Surrogate-model predictions

Task: estimate the ML-hybrid DFT (HSE06) result for Cl at the Sb position complexed with a F interstitial (Cl_Sb–Fᵢ) in gallium antimonide-I.
Answer: pairing energy for neutral pair from neutral constituents (> 0 is attractive) 1.19 eV

Task: estimate the surrogate hybrid DFT (HSE06) result for Sc at the Hf position complexed with a K interstitial (Sc_Hf–Kᵢ) in monoclinic hafnium oxide (#14).
Answer: pairing energy for n-type limit, E_F = E_c (> 0 is attractive) 0.24 eV

Task: estimate the ML-estimated hybrid DFT (HSE06) result for La at the In position complexed with Te at the O position (LaIn–TeO) in bixbyite indium oxide (#206) (remark: shallow levels aren't counted).
Answer: (2+/0) CTL above the VBM 1.45 eV

Task: estimate the ML-hybrid DFT (HSE06) result for antisite Ga on the N sublattice complexed with Mn at the Ga position (GaN–MnGa) in hexagonal gallium nitride (remark: shallow levels aren't counted).
Answer: (2+/+) CTL above the VBM 1.3 eV

Task: estimate the ML-estimated hybrid DFT (HSE06) result for N on C's site next to interstitial K in C (Fd-3m) (remark: shallow levels aren't counted).
Answer: (2+/+) CTL above the VBM 1.53 eV

Q: What does ML-predicted hybrid DFT (HSE06) give for K at the C position complexed with a N interstitial (K_C–Nᵢ) in 4H-silicon carbide?
A: The pairing energy for neutral pair from neutral constituents (> 0 is attractive) is 2.07 eV.

Task: estimate the estimated hybrid DFT (HSE06) result for Zr on Ga's site next to interstitial N in beta-Ga2O3 (C2/m) (remark: shallow levels aren't counted).
Answer: (2+/+) CTL above the VBM 1.82 eV

Q: What does ML-hybrid DFT (HSE06) give for C at the Si position complexed with Y at the Si position (CSi–YSi) in alpha-quartz silica (#154)?
A: The pairing energy for E_F = E_v + E_g/2 (> 0 is attractive) is 1.08 eV.

Task: estimate the ML-DFT (r2SCAN) result for migration of the Ge interstitial in bixbyite scandium oxide (charge state +4).
Answer: migration barrier 2.06 eV

Q: What does surrogate hybrid DFT (HSE06) give for an O interstitial complexed with a vanadium interstitial in wurtzite aluminum nitride?
A: The pairing energy for neutral pair from neutral constituents (> 0 is attractive) is 3.91 eV.

Task: estimate the estimated hybrid DFT (HSE06) result for Ag at the Mo position complexed with B at the Mo position (AgMo–BMo) in molybdenite (molybdenum disulfide) (#194) (remark: shallow levels aren't counted).
Answer: (2−/3−) CTL below the CBM 0.41 eV

Q: What does ML-estimated hybrid DFT (HSE06) give for Co migration by the vacancy mechanism in Si (Fd-3m) (diamond-cubic, on Si's site, paired with a vacancy of Si, charge 0)?
A: The migration barrier is 1.27 eV.

Q: What does ML-estimated hybrid DFT (HSE06) give for antisite B on the N sublattice complexed with Na at the B position (BN–NaB) in zinc-blende boron nitride?
A: The pairing energy for B_N (q = 0) + Na_B (q = 0) -> (B_N-Na_B) (q = 0) (> 0 is attractive) is 3.68 eV.

Task: estimate the ML-hybrid DFT (HSE06) result for Fe at the Hf position complexed with a vacancy on the Hf sublattice (FeHf–VHf) in HZO (HfZrO₄) (#7) (ordered alloy) (remark: shallow levels aren't counted).
Answer: (5−/6−) CTL above the VBM 3.9 eV

Task: estimate the ML-predicted hybrid DFT (HSE06) result for C at the O position complexed with a Cu interstitial (C_O–Cuᵢ) in alpha-alumina (#167).
Answer: pairing energy for E_F = E_v + E_g/2 (> 0 is attractive) 1.69 eV

Task: estimate the estimated DFT (r2SCAN) result for Cr migration by the interstitial mechanism in ZrO2 (P21/c) (monoclinic, charge 0).
Answer: migration barrier 2.37 eV

Q: What does surrogate hybrid DFT (HSE06) give for Al at the Ga position complexed with N at the As position (AlGa–NAs) in zinc-blende gallium arsenide (#216)?
A: The pairing energy for n-type limit, E_F = E_c (> 0 is attractive) is 0.27 eV.

Q: What does estimated DFT (r2SCAN) give for Ni migration by the interstitial mechanism in InP (F-43m) (zinc-blende, charge +1)?
A: The migration barrier is 0.45 eV.

Q: What does ML-estimated hybrid DFT (HSE06) give for La at the Zn position complexed with Y at the Zn position (LaZn–YZn) in IGZO (InGaZnO₄) (#10) (ordered alloy)?
A: The pairing energy for neutral pair from neutral constituents (> 0 is attractive) is -0.18 eV.

Task: estimate the estimated DFT (r2SCAN) result for migration of the As interstitial in bixbyite yttrium oxide (charge state +1).
Answer: migration barrier 1.06 eV

Task: estimate the ML-predicted hybrid DFT (HSE06) result for As at a substitutional site complexed with a C interstitial (As_Ge–Cᵢ) in diamond-cubic germanium.
Answer: pairing energy for As_Ge (q = +1) + Cᵢ (q = -1) + e⁻ -> (As_Ge-Cᵢ) (q = -1) (> 0 is attractive) 0.76 eV

Task: estimate the ML-predicted DFT (r2SCAN) result for W migration by the interstitial mechanism in GeO2 (P3121) (α-quartz, charge +3).
Answer: migration barrier 1.48 eV

Task: estimate the ML-DFT (r2SCAN) result for migration of the Mn interstitial in anatase titanium dioxide (charge state +1).
Answer: migration barrier 1.02 eV

Q: What does estimated hybrid DFT (HSE06) give for Se at the O position complexed with Sr at the Zn position (SeO–SrZn) in B4 zinc oxide (remark: shallow levels aren't counted)?
A: The (2+/+) CTL above the VBM is 0.38 eV.